# Estimates from a network trained on simulations (not simulated directly)

Calculations on the Pb–Ti antisite pair in PbTiO₃ (lead titanium oxide) (I4/m) (charge: 0) with ML-DFT-r2SCAN yield an energy required to interchange two atoms on nearby lattice sites of 2.08 eV.
Calculations on the interface of GaAs with Cd₀.₁₈₇₅Mg₀.₈₁₂₅Se₀.₉₃₇₅Te₀.₀₆₂₅, coherently strained to (001)-oriented Zn₀.₁₈₇₅Cd₀.₈₁₂₅Se with ML-HSE06 + SOC (remark: this method failed a lab check) yield an Ev(GaAs) - Ev(Cd₀.₁₈₇₅Mg₀.₈₁₂₅Se₀.₉₃₇₅Te₀.₀₆₂₅) of 1.51 eV.
With ML-r2SCAN with HSE06 band edges, we obtain for N replacing Se in Ag₂Ga₂SeS₃ (C2) (remark: further charges may be stable) a (0/-) thermodynamic transition level above the valence band edge of 0.47 eV.
Calculations on a film of hexagonal MoS₂(0001) on monoclinic Mg₃P₂O₈(011) with ML-r2SCAN+rVV10 (remark: this method failed a lab check) yield a W_sep of 0.23 J/m².
With ML-r2SCAN on a learned potential's paths, we obtain for Pt diffusion via vacancies in PtTe₁₅O₄₈ (R3̄) (ion charge: 2, path: the easiest) an E_mig of 3.82 eV.
Calculations on In vacancy in CdIn4P4S (R3m) (in the growth that favours it most) with ML-r2SCAN with HSE06 band edges (remark: further charges may be stable) yield a defect formation energy E^f for a mid-gap Fermi level of 2.75 eV.
With ML-DD-RSH-CAM, we obtain for interstitial H in Y2Mo3O12 (Pba2) (remark: further charges may be stable) a (+/0) thermodynamic transition level above the valence band edge of 5.39 eV.
Calculations on glassy Al₀.₅₅Si₀.₄₂La₀.₀₃O₀.₉₀₉N₀.₅₃₄ with an ML model of a learned potential yield a dens. of 3.03 g cm⁻³.
With ML-DFT-r2SCAN, we obtain for the Hf-Ti-Pd compound HfTiPd₂ (I4/mmm) a predicted VBM–CBM gap of 0.00 eV.
Calculations on La₂GeSe₃S₄ (P2₁) with ML-r2SCAN and r2SCAN+rVV10 yield a high-frequency dielectric constant of 6.90.
With ML-r2SCAN+rVV10 with HSE06 band edges, we obtain for rhombohedral Cs₂O(0001) grown on cubic Ge(110), lattice match 2 an Ev(Cs₂O) - Ev(Ge) of -0.48 eV.
With ML-DFT-r2SCAN, we obtain for Mg₂CdCaO₄ (magnesium cadmium calcium oxide) (I4̄2m) a high-frequency dielectric constant of 3.38.